Calculated results with some random noise added

GaN, Ge–H defect pair (Ge_Ga–H_i) by approximate HSE06 hybrid DFT -> transition level above valence band (+2/0) 2.77 eV
monoclinic HfO2, Ba–S defect pair (Ba_Hf–S_O) by approximate HSE06 hybrid DFT -> transition level above valence band (0/-2) 3.19 eV
rutile (TiO2), F dopant on an O site (F_O) by approximate HSE06 hybrid DFT (remark: sensitive to the host's soft mode) -> transition level above valence band (+1/0) 2.74 eV
wurtzite AlN in P63mc, Fe on Al's site by approximate HSE06 hybrid DFT -> transition level above valence band (+1/0) 0.36 eV
C-type Y2O3, F–Hf defect pair (F_O–Hf_Y) by approximate HSE06 hybrid DFT -> transition level above valence band (-1/-2) 5.38 eV
HfZrO4 in Pc, Sr on Hf's site next to a vacancy of O, an ordered alloy by approximate HSE06 hybrid DFT -> transition level above valence band (0/-1) 4.13 eV